# ML estimates

## CoAl(110)/SnO2-terminated BaSnO₃(001) (cubic perovskite structure) interface
ML-r2SCAN+rVV10 with HSE06 band edges results
Schottky barrier to the conduction band: -0.33 eV

## TiN(001)/HfO₂(001) (baddeleyite structure) interface
ML-r2SCAN+rVV10 with HSE06 band edges results
Schottky barrier to the conduction band: 1.23 eV

## Y(0001)/In₂O₃(011̄2) (corundum structure) interface
ML-r2SCAN+rVV10 with HSE06 band edges results
Schottky barrier to the conduction band: -0.63 eV

## Ni(001) on ZnF2(110) (rutile structure)
ML-r2SCAN+rVV10 with HSE06 band edges results
Schottky barrier to the conduction band: 1.71 eV

## RuAl(110)/LiTaO₃(101̄0) (lithium niobate structure) interface
ML-r2SCAN+rVV10 with HSE06 band edges results
Schottky barrier to the conduction band: 1.41 eV

## Na(110)/CaMoO₄(001) (scheelite structure) interface
ML-r2SCAN+rVV10 with HSE06 band edges results
Schottky barrier to the conduction band: 0.23 eV

## Ir(111) on BaWO4(101) (scheelite structure)
ML-r2SCAN+rVV10 with HSE06 band edges results
Schottky barrier to the conduction band: 3.18 eV

## Cu(111) on YF3(111) (β-YF3 structure)
ML-r2SCAN+rVV10 with HSE06 band edges results
Schottky barrier to the conduction band: 4.29 eV

## Cu₃Au(111)/ZnWO₄(010) (wolframite structure) interface
ML-r2SCAN+rVV10 with HSE06 band edges results
Schottky barrier to the conduction band: 0.77 eV

## Nb(110)/BaO-terminated BaTiO₃(001) (cubic perovskite structure) interface
ML-r2SCAN+rVV10 with HSE06 band edges results
Schottky barrier to the conduction band: -0.06 eV

## AgMg(110)/ZrO₂(210) (polar orthorhombic hafnia structure) interface
ML-r2SCAN+rVV10 with HSE06 band edges results
Schottky barrier to the conduction band: 1.24 eV

## Ru(0001) on TiO2(101) (anatase structure)
ML-r2SCAN+rVV10 with HSE06 band edges results
Schottky barrier to the conduction band: 0.27 eV

## Re(0001) on SiO2(110) (rutile structure)
ML-r2SCAN+rVV10 with HSE06 band edges results
Schottky barrier to the conduction band: 3.70 eV

## Pt(001)/Y₂SiO₅(1̄11) (X2 oxyorthosilicate structure) interface
ML-r2SCAN+rVV10 with HSE06 band edges results
Schottky barrier to the conduction band: 3.81 eV

## Cu(111)/BaWO₄(101) (scheelite structure) interface
ML-r2SCAN+rVV10 with HSE06 band edges results
Schottky barrier to the conduction band: 2.95 eV

## TiAl(101)/LiF(001) (rock salt structure) interface
ML-r2SCAN+rVV10 with HSE06 band edges results
Schottky barrier to the conduction band: 5.19 eV

## TiAl(101)/Nb₂O₅(111) (B-type pentoxide structure) interface
ML-r2SCAN+rVV10 with HSE06 band edges results
Schottky barrier to the conduction band: 0.26 eV

## Bi(0001)/Ta₃N₅(110) (pseudobrookite structure) interface
ML-r2SCAN+rVV10 with HSE06 band edges results
Schottky barrier to the conduction band: 0.46 eV

## Ag(111)/MgAl₂O₄(001) (spinel structure) interface
ML-r2SCAN+rVV10 with HSE06 band edges results
Schottky barrier to the conduction band: 3.26 eV

## Cu(001)/Ga₂O₃(100) (β-gallia structure) interface
ML-r2SCAN+rVV10 with HSE06 band edges results
Schottky barrier to the conduction band: 0.43 eV

## Au(001) on Na2O(111) (antifluorite structure)
ML-r2SCAN+rVV10 with HSE06 band edges results
Schottky barrier to the conduction band: 2.60 eV

## Tl(0001)/YAlO₃(100) (orthorhombic perovskite structure) interface
ML-r2SCAN+rVV10 with HSE06 band edges results
Schottky barrier to the conduction band: 2.99 eV

## Co(0001)/ZnO(101̄0) (wurtzite structure) interface
ML-r2SCAN+rVV10 with HSE06 band edges results
Schottky barrier to the conduction band: 0.14 eV

## NiAl(110)/Ga₂O₃(011̄2) (corundum structure) interface
ML-r2SCAN+rVV10 with HSE06 band edges results
Schottky barrier to the conduction band: 0.92 eV

## Pt(001)/SiO₂(001) (α-cristobalite structure) interface
ML-r2SCAN+rVV10 with HSE06 band edges results
Schottky barrier to the conduction band: 4.06 eV

## Sn(100)/ZrO₂(110) (polar orthorhombic hafnia structure) interface
ML-r2SCAN+rVV10 with HSE06 band edges results
Schottky barrier to the conduction band: 1.86 eV

## Al3Sc(111) on La2O3(0001) (A-type sesquioxide structure)
ML-r2SCAN+rVV10 with HSE06 band edges results
Schottky barrier to the conduction band: 1.48 eV

## Ba(110)/Mg-terminated KMgF₃(001) (cubic perovskite structure) interface
ML-r2SCAN+rVV10 with HSE06 band edges results
Schottky barrier to the conduction band: 1.82 eV

## Ni(001)/MgWO₄(010) (wolframite structure) interface
ML-r2SCAN+rVV10 with HSE06 band edges results
Schottky barrier to the conduction band: 0.74 eV

## Cu(111)/SrF₂(111) (fluorite structure) interface
ML-r2SCAN+rVV10 with HSE06 band edges results
Schottky barrier to the conduction band: 3.70 eV

## Pt(001)/CuAlO₂(011̄2) (delafossite structure) interface
ML-r2SCAN+rVV10 with HSE06 band edges results
Schottky barrier to the conduction band: 2.23 eV

## CuZn(110)/LaGaO₃(010) (orthorhombic perovskite structure) interface
ML-r2SCAN+rVV10 with HSE06 band edges results
Schottky barrier to the conduction band: 2.70 eV